Estimated by a model fitted to DFT

With ML-r2SCAN meta-GGA, we obtain for W interstitial migration in zinc-blende AsGa (q=+1) a migration barrier of 1 eV.
With surrogate r2SCAN meta-GGA, we obtain for Mn interstitial migration in monoclinic HfO2 (q=+1) a migration barrier of 3.07 eV.
Calculations on a defect pair of interstitial Cl and Be on the Si site in 3C-CSi [F-43m] with estimated HSE06 hybrid DFT (remark: shallow levels aren't counted) yield a (0/-1) CTL above the VBM of 0.87 eV.
Calculations on Mg on Ga's site next to Se on N's site in wurtzite GaN [P63mc] with ML-predicted HSE06 hybrid DFT yield a complex binding energy for Mg_Ga⁻¹ + Se_N⁺¹ ⇌ (Mg_Ga-Se_N)⁰ (energy released on pairing) of 0.62 eV.
With ML-predicted r2SCAN meta-GGA, we obtain for migration of the Cl_O–V_O pair in tetragonal O2Zr (q=+3) a migration barrier of 1.4 eV.
With ML-estimated HSE06 hybrid DFT, we obtain for a defect pair of S on the O site and C on the O site in HfO4Zr [Pc] (ordered arrangement of the alloy atoms) a complex binding energy for Fermi energy at mid-gap (energy released on pairing) of 1.33 eV.
Calculations on Se on O's site next to interstitial O in alpha-Al2O3 [R-3c] with ML-predicted HSE06 hybrid DFT yield a complex binding energy for Fermi energy at mid-gap (energy released on pairing) of 0.74 eV.
With ML-HSE06 hybrid DFT, we obtain for a defect pair of Si on the O site and Ca on the Ge site in alpha-quartz GeO2 (remark: shallow levels aren't counted) a (+4/+2) CTL below the CBM of 3.73 eV.
Calculations on a defect pair of Li on the Si site and Cu on the Si site in alpha-quartz O2Si with ML-HSE06 hybrid DFT yield a complex binding energy for Cu_Si⁻² + Li_Si⁻² ⇌ (Cu_Si-Li_Si)⁻⁴ (energy released on pairing) of -1.26 eV.
Calculations on Ca on Ga's site next to Si on Ga's site in β-Ga2O3 [C2/m] with estimated HSE06 hybrid DFT yield a complex binding energy for Fermi energy at mid-gap (energy released on pairing) of 0.56 eV.
Calculations on a defect pair of interstitial Cr and a Be substitutional in c-Si with ML-predicted HSE06 hybrid DFT yield a complex binding energy for Be_Si⁻² + Cr_i⁺¹ ⇌ (Be_Si-Cr_i)⁻¹ (energy released on pairing) of 1.13 eV.
With ML-HSE06 hybrid DFT, we obtain for a defect pair of Zn on the Sn site and Be on the Sn site in rutile O2Sn (remark: shallow levels aren't counted) a (-2/-3) CTL below the CBM of 0.61 eV.
Calculations on a defect pair of Y on the Al site and Mn on the Al site in wurtzite AlN with estimated HSE06 hybrid DFT yield a complex binding energy for neutral pair from neutral constituents (energy released on pairing) of 0.21 eV.
Calculations on a defect pair of interstitial H and Li on the B site in h-BN with ML-estimated HSE06 hybrid DFT (remark: shallow levels aren't counted) yield a (+1/0) CTL above the VBM of 0.63 eV.
With ML-predicted HSE06 hybrid DFT, we obtain for a defect pair of a Bi substitutional and an As substitutional in C [Fd-3m] a complex binding energy for As_C⁺¹ + Bi_C⁻¹ ⇌ (As_C-Bi_C)⁰ (energy released on pairing) of 0.55 eV.
Calculations on Ga on In's site next to interstitial Na in bixbyite In2O3 [Ia-3] with ML-predicted HSE06 hybrid DFT yield a complex binding energy for neutral pair from neutral constituents (energy released on pairing) of 0.23 eV.